This document contains no calculations or measurements, only machine-learned estimates of what each named method would give. Some random noise has been added.

Using surrogate HSE06, we find that the binding energy (neutral pair relative to its separate neutral parts, positive if bound) for an extra B atom between lattice sites and an interstitial Cl atom on neighbouring sites in CdTe (F-43m) is 2.9 eV.
Property: pair binding energy (neutral charge states, negative if unbound); system: the F-on-O substitution next to substitutional C on the La site in LaAlO3 (R-3c); surrogate HSE06 value: about 1.5 eV.
Evaluating the impurity-modified work of separation for CuAu(101) on tetragonal zirconia-type ZrO2(001) with 8.5e14 H atoms per square centimetre trapped beneath the film (remark: this method failed a lab check: a work of adhesion's change between two substrates) with surrogate r2SCAN+rVV10 gives 0.8 J/m².
Using surrogate HSE06, we find that the pair binding energy (energy of the isolated neutral defects minus that of the neutral pair) for one Be atom in place of a host Ge atom and substitutional Ru on the Si site in adjacent positions in the SiGe, ordered as zinc blende (the real alloy is random) lattice is about 0.9 eV.
The surrogate r2SCAN number for the work of separation after relaxation of fluorite-type PbF2(111) coated with V(110), with N at 10.0 atoms per nm² at the boundary (remark: not checked against measurements) is about 0.22 J/m2.
